In place of calculations or measurements, all entries below give a machine-learned model's estimate of what the named method would yield. Some random noise has been added.

Using ML-estimated HSE06, we find that the neutral complex binding energy for C at a site normally held by O as a nearest neighbour of substitutional Li on the Ga site in Ga2O3 is 2.2 eV.
The value we adopt for the ML-estimated HSE06 neutral-state binding energy of the 1NN complex of As substituting for O with the Li_Be substitutional defect in BeO (P63mc) is 1.87 eV.
The ML-estimated HSE06 value of the pair dissociation energy (energy needed to split the neutral pair into isolated neutral defects) for substitutional Cd on the Zn site directly beside an interstitial Hf atom in ZnO (P63mc) is 0.7 eV.
[ML-estimated HSE06] The neutral-state binding energy for P at a site normally held by Hf and C at an interstitial site on neighbouring sites in polar orthorhombic HfO2 is 5.57 eV.
Here the binding energy (energy released when two neutral defects form a neutral pair) for a single S interstitial with Si occupying one Al site as its nearest neighbour in Al2O3 (C2/m) is given by ML-estimated HSE06 as 3.1 eV.
In this work, the pair binding energy (energy of the isolated neutral defects minus that of the neutral pair) for interstitial Ag paired with an extra Sc atom between lattice sites at nearest-neighbour distance in wurtzite AlN at the ML-estimated HSE06 level is 1.01 eV.
With ML-estimated HSE06, the pair stabilization energy (energy saved by combining two neutral defects into a neutral complex) for Ca substituting for Mo directly beside the Ag_i defect in bulk 2H-MoS2 is 1.8 eV.
Note on vanadium at an interstitial site paired with the Te_O substitutional defect at nearest-neighbour distance in bixbyite In2O3 (remark: all defects neutral): pair binding energy with ML-estimated HSE06 is -0.3 eV.
Applied to a defect pair in TiO2 (I41/amd) with one vanadium atom in an interstitial position next to a single Ta interstitial, ML-estimated HSE06 gives the binding energy (separated minus paired, all defects neutral) as -0.5 eV.
The neutral-pair binding energy obtained with ML-estimated HSE06 for substitutional C on the Hf site as a nearest neighbour of one Ti atom in place of a host Hf atom in HfO2 (P21/c) is 0.5 eV.
